{"formula": "melt-quenched amorphous Al₂O₃–Ga₂O₃–GeO₂ (52.4 mol% Al₂O₃, 41.7 mol% Ga₂O₃, 5.8 mol% GeO₂)", "xc": "ML-r²SCAN+rVV10", "remark": "a learned potential made the glass", "mass density (ρ) [g/cm^3]": 4.14}
{"formula": "amorphous Ti49Ge51", "xc": "ML-DFT-r2SCAN", "remark": "a learned potential made the glass", "mass density (ρ) [g/cm^3]": 5.76}
{"formula": "a-Ni₆₇Al₂₅Mg₈ (at.%)", "xc": "ML-DFT-r2SCAN", "remark": "a learned potential made the glass", "mass density (ρ) [g/cm^3]": 6.70}
{"formula": "a-Co₈₄Zn₁₂Ta₄ (at.%)", "xc": "ML-DFT-r2SCAN", "remark": "a learned potential made the glass", "mass density (ρ) [g/cm^3]": 9.34}
{"formula": "melt-quenched amorphous ZnO-SnO₂ (molar ratio 73:27)", "xc": "ML-r²SCAN+rVV10", "remark": "a learned potential made the glass", "mass density (ρ) [g/cm^3]": 6.01}
{"formula": "melt-quenched amorphous Si₀.₇₃La₀.₂₇O₁.₂₄N₀.₄₁", "xc": "ML-r²SCAN+rVV10", "remark": "a learned potential made the glass", "mass density (ρ) [g/cm^3]": 3.84}
{"formula": "melt-quenched amorphous Bi₂O₃–TeO₂–WO₃ (28.2 mol% Bi₂O₃, 48.7 mol% TeO₂, 23.1 mol% WO₃)", "xc": "ML-r²SCAN+rVV10", "remark": "a learned potential made the glass", "mass density (ρ) [g/cm^3]": 7.07}
{"formula": "a-Zr₅₁Ni₃₅Hf₁₄ (at.%)", "xc": "ML-DFT-r2SCAN", "remark": "a learned potential made the glass", "mass density (ρ) [g/cm^3]": 8.34}
{"formula": "melt-quenched amorphous SnO₂–Al₂O₃–MgO–ZnO (36.2 mol% SnO₂, 13 mol% Al₂O₃, 27.1 mol% MgO, 23.7 mol% ZnO)", "xc": "ML-r²SCAN+rVV10", "remark": "a learned potential made the glass", "mass density (ρ) [g/cm^3]": 5.00}
{"formula": "amorphous Ta58Si23Sb10Ti9 oxide", "xc": "ML-r²SCAN+rVV10", "remark": "a learned potential made the glass", "mass density (ρ) [g/cm^3]": 5.88}
{"formula": "melt-quenched amorphous Si₅₈Se₄₂ (at.%)", "xc": "ML-r²SCAN+rVV10", "remark": "a learned potential made the glass", "mass density (ρ) [g/cm^3]": 3.17}
{"formula": "amorphous Si47Al44B9 oxynitride with 25% N", "xc": "ML-r²SCAN+rVV10", "remark": "a learned potential made the glass", "mass density (ρ) [g/cm^3]": 2.75}
{"formula": "amorphous Si58Al27Mo15 oxide", "xc": "ML-r²SCAN+rVV10", "remark": "a learned potential made the glass", "mass density (ρ) [g/cm^3]": 2.79}
{"formula": "amorphous Al40Zr38Bi22 oxide", "xc": "ML-r²SCAN+rVV10", "remark": "a learned potential made the glass", "mass density (ρ) [g/cm^3]": 5.62}
{"formula": "melt-quenched amorphous Bi₂O₃–TiO₂–Al₂O₃ (57.5 mol% Bi₂O₃, 33.3 mol% TiO₂, 9.2 mol% Al₂O₃)", "xc": "ML-r²SCAN+rVV10", "remark": "a learned potential made the glass", "mass density (ρ) [g/cm^3]": 7.45}
{"formula": "melt-quenched amorphous TeO₂–SrO–Nb₂O₅ (64.2 mol% TeO₂, 32.1 mol% SrO, 3.6 mol% Nb₂O₅)", "xc": "ML-r²SCAN+rVV10", "remark": "a learned potential made the glass", "mass density (ρ) [g/cm^3]": 5.11}